CaS (100) on a BeO (10-10) substrate, fit 2 by ML-r²SCAN+rVV10 (remark: this method failed a lab check) => work of interfacial separation 0.55 J/m^2
F-43m CdS(110) on C2/c CaAl4O7(100) by ML-r²SCAN+rVV10 (remark: this method failed a lab check) => work of interfacial separation 0.65 J/m^2
TiAl3 (112) on an In5Cl9 (01-12) substrate by ML-r²SCAN+rVV10 (remark: this method failed a lab check) => work of interfacial separation 0.74 J/m^2
Nb21S8 (110) on an InGaAs2 (100) [zincblende (110)] substrate by ML-r²SCAN+rVV10 (remark: this method failed a lab check) => work of interfacial separation 2.68 J/m^2
P63/mmc ScTe(10-13) on P4mm BaTiO3(100) by ML-r²SCAN+rVV10 (remark: this method failed a lab check) => work of interfacial separation 1.98 J/m^2
CuBS2 (103) on a WSe2 (0001) substrate by ML-r²SCAN+rVV10 (remark: this method failed a lab check) => work of interfacial separation 0.32 J/m^2
ZrSi2 (001) on a Rb2PtC2 (10-10) substrate by ML-r²SCAN+rVV10 (remark: this method failed a lab check) => work of interfacial separation 0.45 J/m^2
P4/nmm Ta2Se(001) on Pnma SnSe(100) by ML-r²SCAN+rVV10 (remark: this method failed a lab check) => work of interfacial separation 0.40 J/m^2
Al (100) on a LaOF (001) substrate by ML-r²SCAN+rVV10 (remark: this method failed a lab check) => work of interfacial separation 0.88 J/m^2
Im-3m Ta(110) on P-3m1 La2O2S(0001), fit 2 by ML-r²SCAN+rVV10 (remark: this method failed a lab check) => work of interfacial separation 1.80 J/m^2
Ba2ZrS4 (001) on a tetragonal HfO2 (100) substrate, fit 3 by ML-r²SCAN+rVV10 (remark: this method failed a lab check) => work of interfacial separation 1.09 J/m^2
Hf (0001) on a B6P (10-11) substrate by ML-r²SCAN+rVV10 (remark: this method failed a lab check) => work of interfacial separation 4.78 J/m^2
Fd-3m Ca2Ta2O7(100) on Fd-3m MgAl2O4(100) by ML-r²SCAN+rVV10 (remark: this method failed a lab check) => work of interfacial separation 2.73 J/m^2
ZnSnP2 (110) on a 6H SiC (10-10) substrate by ML-r²SCAN+rVV10 (remark: this method failed a lab check) => work of interfacial separation 2.60 J/m^2
I-42d ZnSiAs2(110) on Pnnm NiSb2(010) by ML-r²SCAN+rVV10 (remark: this method failed a lab check) => work of interfacial separation 0.93 J/m^2
Ir4Si5 (10-1) on a RuIn3 (101) substrate by ML-r²SCAN+rVV10 (remark: this method failed a lab check) => work of interfacial separation 2.59 J/m^2
Te2O5 (10-1) on an ErCoSb (110) (F-43m) substrate by ML-r²SCAN+rVV10 (remark: this method failed a lab check) => work of interfacial separation 3.11 J/m^2
P6/mmm Li3N(10-10) on F-43m GaP(100) by ML-r²SCAN+rVV10 (remark: this method failed a lab check) => work of interfacial separation 1.61 J/m^2
GaAs (111)B on a Pt2Ge3 (100) substrate by ML-r²SCAN+rVV10 (remark: this method failed a lab check) => work of interfacial separation 1.98 J/m^2
cubic CuI (110) on a Ti6Ge5 (010) substrate by ML-r²SCAN+rVV10 (remark: this method failed a lab check) => work of interfacial separation 1.28 J/m^2
Ag (111) on a MgTe (10-10) substrate, fit 2 by ML-r²SCAN+rVV10 (remark: this method failed a lab check) => work of interfacial separation 0.77 J/m^2
R-3 BiI3(0001) on I4/mmm Bi2O2Se(103) by ML-r²SCAN+rVV10 (remark: this method failed a lab check) => work of interfacial separation 0.28 J/m^2
Ta3S2 (010) on an Ag2BaGeS4 (100) substrate by ML-r²SCAN+rVV10 (remark: this method failed a lab check) => work of interfacial separation 0.27 J/m^2
Rb2S5 (001) on a Bi2Te3 (0001) substrate by ML-r²SCAN+rVV10 (remark: this method failed a lab check) => work of interfacial separation 0.23 J/m^2